Within ML-HSE06, Co8Ga3VTe8 (#62) is found to have a predicted electronic band gap of 0.0 eV.
YSeF (#129) was studied in ML-DD-r2SCANH with spin-orbit coupling, where its predicted electronic band gap equals 2.2 eV.
Within ML-HSE06, TiZnO3 (#161) is found to have a predicted electronic band gap of 4.6 eV.
NaAuCl3 (P21/c) was studied in ML-HSE06, where its predicted electronic band gap equals 1.6 eV.
Within ML-HSE06, Na3(BH4)2 (R3m) is found to have a predicted electronic band gap of 0.1 eV.
Within ML-DD-RSH-CAM with spin-orbit coupling, Cd2HgMnS4 (#121) is found to have a predicted electronic band gap of 2.3 eV.
CdBeCs2N2 (#7) was studied in ML-HSE06, where its predicted electronic band gap equals 1.8 eV.
Cu6HoO8 (#225) was studied in ML-HSE06 (remark: 4f levels left out), where its predicted electronic band gap equals 0.0 eV.
Within ML-HSE06, TlMnInF6 (P321) is found to have a predicted electronic band gap of 4.2 eV.
Within ML-HSE06, NaCd5Co3Te4Se4 (P-1) is found to have a predicted electronic band gap of 1.5 eV.
Ag2GaBTe4 (I-42m) was studied in ML-HSE06 with spin-orbit coupling, where its predicted electronic band gap equals 0.5 eV.
Sc4GeTe3 (#139) was studied in ML-HSE06, where its predicted electronic band gap equals 0.0 eV.
ZrBe2B2O7 (#31) was studied in ML-HSE06 with spin-orbit coupling, where its predicted electronic band gap equals 5.6 eV.
CH6CaN2O10Re2 (P-1) was studied in ML-HSE06, where its predicted electronic band gap equals 5.1 eV.
Within ML-HSE06, Rb3FrH4 (#139) is found to have a predicted electronic band gap of 3.2 eV.
C4H8F2O6Pb2S2 (#15) was studied in ML-HSE06, where its predicted electronic band gap equals 6.0 eV.
Within ML-HSE06, Sc4CrCo3Se10 (C2/c) is found to have a predicted electronic band gap of 0.9 eV.
Within ML-HSE06, Ag6Ge4Si6Se12S (#217) is found to have a predicted electronic band gap of 1.9 eV.
Within ML-HSE06, Ce2SeO2H2 (#166) is found to have a predicted electronic band gap of 1.9 eV.
Within ML-HSE06, Ba4N2HF (R-3m) is found to have a predicted electronic band gap of 1.9 eV.
HfBaSb2 (#166) was studied in ML-HSE06, where its predicted electronic band gap equals 0.0 eV.
Ge3SiTe5 (P31m) was studied in ML-HSE06, where its predicted electronic band gap equals 0.0 eV.
Ga6ZnMg4S14 (#121) was studied in ML-HSE06, where its predicted electronic band gap equals 3.2 eV.
Within ML-HSE06, Be2Si5N8 (#11) is found to have a predicted electronic band gap of 5.7 eV.